Learned estimates of DFT results (not first-principles results)

Compound & Symmetry & Case & Theory & Remark & Result \\
\hline
ordered AuW$_{0.5}$Mo$_{1.5}$ & P1, No. 1 & - & ML-r2SCAN meta-GGA & - & incompressibility 228 GPa \\
BaDy$_{2}$CoO$_{5}$ (101) & P4/mbm, No. 127 & from the bulk band edges & ML-HSE06 hybrid DFT & 4f levels left out & ionisation energy 4.61 eV \\
lead(111)/monoclinic tungsten trioxide-structured tungsten trioxide ($\bar{1}$01) interface & - & - & ML-r²SCAN+rVV10 with HSE06 band edges & - & electron injection barrier 0.08 eV \\
TbAcTeO$_{6}$ & P312, No. 149 & - & ML-r2SCAN meta-GGA & - & effective mass of holes 3.8 m₀ \\
Ba$_{0.75}$Bi$_{0.17}$Ti$_{0.08}$O$_{1.165}$ glass & - & - & ML-r²SCAN+rVV10 & a learned potential made the glass & formation energy per atom -2.66 eV/atom \\
Sc$_{12}$Ge$_{5}$S$_{28}$ & P1, No. 1 & - & ML-HSE06 hybrid DFT & - & predicted band-gap energy 2.31 eV \\
Be$_{2}$B$_{2}$O$_{5}$ & Cc, No. 9 & - & ML-r2SCAN meta-GGA & - & low-frequency dielectric constant 6.52 \\
C12H14N2O6S & C2/c & - & ML-r²SCAN+rVV10 & - & effective mass of holes 9.4 m₀ \\
RbLiHoBr$_{9}$ & P6$_{5}$, No. 170 & - & ML-HSE06 hybrid DFT & 4f levels left out & predicted band-gap energy 2.73 eV \\
NaLuBeSe3 & Cmcm & - & ML-r²SCANh & - & low-frequency dielectric constant 12.8 \\
RbBa$_{2}$Ta$_{3}$O$_{9}$ (01$\bar{1}$1) & P$\bar{3}$c1, No. 165 & - & ML-r2SCAN meta-GGA & - & work function Φ 2.17 eV \\
Tl$_{6}$MgBr$_{8}$ & Fm$\bar{3}$m, No. 225 & - & ML-G0W0 with spin-orbit coupling & - & predicted band-gap energy 3.51 eV \\
La$_{0.5}$Bi$_{0.5}$Al$_{0.75}$Sc$_{0.25}$O$_{3}$/Y$_{x}$Bi$_{1-x}$ScO$_{3}$ (x = 0.5) heterostructure, coherently strained to (001)-oriented KSbO$_{3}$ & - & - & an ML model of a dielectric-dependent hybrid+SOC & this method failed a lab check & band offset VBM(La$_{0.5}$Bi$_{0.5}$Al$_{0.75}$Sc$_{0.25}$O$_{3}$) − VBM(Y$_{0.5}$Bi$_{0.5}$ScO$_{3}$) -0.59 eV \\
CdCu2SiTe2Se2 & Fmm2 & Dy substituting for Te, under the most favorable growth conditions for the defect & ML-r²SCAN+rVV10 with HSE06 band edges & further charges may be stable & formation energy (E$_{F}$ = E$_{g}$/2) 3.00 eV \\
SrCa$_{4}$P$_{8}$ & C2/m, No. 12 & O replacing P (OP) & ML-HSE06 hybrid DFT & further charges may be stable & donor level (0/+) above E$_{v}$ 1.36 eV \\
silicon magnesium tantalum oxynitride glass (Mg/(Si+Mg+Ta) = 0.22, Ta/(Si+Mg+Ta) = 0.06, N/(N+O) = 0.54) & - & - & ML-r²SCAN+rVV10 & a learned potential made the glass & mass density (ρ) 3.34 g/cm3 \\